BiFS (space group Pnma, #62), at 300 K by ML-DFT (r2SCAN) → monoisotopic lattice thermal conductivity 1.51 W m⁻¹ K⁻¹
Ba$_{2}$MoO$_{6}$Sc (space group Pm, #6) by ML-DFT (r2SCAN) → Tr(κ$_{L}$)/3 of the isotopically pure material at 300 K (BTE, r2SCAN functional) 4.2 W m⁻¹ K⁻¹
As$_{4}$CdGa$_{4}$S (space group R3m, #160) by ML-r2SCAN+rVV10 → Tr(κ$_{L}$)/3 of the isotopically pure material at 300 K (BTE, r2SCAN functional) 16.7 W m⁻¹ K⁻¹
Bi$_{3}$O$_{9}$SbTi (space group P2$_{1}$, #4), temperature: 300 by ML-DFT (r2SCAN) → Tr(κ$_{L}$)/3 of the isotopically pure material at 300 K (BTE, r2SCAN functional) 1.46 W m⁻¹ K⁻¹